# Machine-learning estimates for real and hypothetical materials (not first-principles results)

amorphous hafnium oxide with a crystalline NbHfN2 metal gate, with 4.5 interfacial O atoms per nm² by ML-r2SCAN (remark: a learned potential made the glass) => unrelaxed work of separation 5.09 J/m²
amorphous alumina with a Ta3Be metal gate by ML-r2SCAN (remark: a learned potential made the glass) => unrelaxed work of separation 2.98 J/m²
amorphous alumina with an Os3Ru metal gate, with 7 interfacial O atoms per nm² by ML-r2SCAN (remark: a learned potential made the glass) => unrelaxed work of separation 1.42 J/m²
amorphous hafnium oxide with a Ga3Lu metal gate by ML-r2SCAN (remark: a learned potential made the glass) => unrelaxed work of separation 1.91 J/m²
amorphous alumina with a Pt3Ta metal gate, with 4.5 interfacial O atoms per nm² by ML-r2SCAN (remark: a learned potential made the glass) => unrelaxed work of separation 2.69 J/m²
amorphous alumina with a W3Lu metal gate by ML-r2SCAN (remark: a learned potential made the glass) => unrelaxed work of separation 3.08 J/m²
amorphous zirconia with a crystalline lutetium metal gate, with 7 interfacial O atoms per nm² by ML-r2SCAN (remark: a learned potential made the glass) => unrelaxed work of separation 4.98 J/m²
Sr3Nb on amorphous ZrO2 with 7 O/nm² between them by ML-r2SCAN (remark: a learned potential made the glass) => unrelaxed work of separation 3.17 J/m²
amorphous alumina with a crystalline W3HfC4 metal gate, with 2 interfacial O atoms per nm² by ML-r2SCAN (remark: a learned potential made the glass) => unrelaxed work of separation 2.61 J/m²
amorphous alumina with a crystalline Mo3NbN4 metal gate by ML-r2SCAN (remark: a learned potential made the glass) => unrelaxed work of separation 1.53 J/m²
HfY on amorphous SiO2 by ML-r2SCAN (remark: a learned potential made the glass) => unrelaxed work of separation 3.14 J/m²
amorphous zirconia with a Co3Bi metal gate, with 7 interfacial O atoms per nm² by ML-r2SCAN (remark: a learned potential made the glass) => unrelaxed work of separation 1.86 J/m²
amorphous hafnium silicate with a Ti3Lu metal gate by ML-r2SCAN (remark: a learned potential made the glass) => unrelaxed work of separation 3.22 J/m²
amorphous silica with a LaTl metal gate by ML-r2SCAN (remark: a learned potential made the glass) => unrelaxed work of separation 1.85 J/m²
crystalline NbZrC2 on amorphous HfO2 with 4.5 O/nm² between them by ML-r2SCAN (remark: a learned potential made the glass) => unrelaxed work of separation 3.19 J/m²
amorphous silica with a Hf3Cu metal gate by ML-r2SCAN (remark: a learned potential made the glass) => unrelaxed work of separation 2.85 J/m²